Estimates from a network trained on simulations for materials that may not exist.

amorphous Si53Zr32Al15 oxide; ML-r2SCAN with HSE06's shift (remark: a learned potential made the glass; this method failed a lab check); predicted Tauc gap 5.72 eV
manganese sulfide (space group F-43m, No. 216), Cu incorporated on the Mn sublattice (Cu_Mn), in the growth that favours it most; ML-r2SCAN with HSE06 band edges (remark: further charges may be stable); formation energy with the Fermi level at midgap 0.42 eV
La5N4Zr(100) surface (space group F222, No. 22); ML-r2SCAN+rVV10; E_surf 0.87 J/m2
BiCoRh (space group F-43m, No. 216); ML-DFT-r2SCAN; ωp 3.75 eV
C9V2Zr7 (space group P-31m, No. 162); ML-DFT-r2SCAN; formation enthalpy -0.80 eV per atom
ScAs on InAlAs2(001); ML-DFT-r2SCAN; interface energy 0.86 J/m2
LaPt2/Ga2AsSb(001) Schottky junction; ML-r2SCAN with HSE06 band edges (remark: this method failed a lab check); φBn -0.09 eV
amorphous Sn25Se58Te17; ML-DFT-r2SCAN (remark: a learned potential made the glass); static relative permittivity 17.1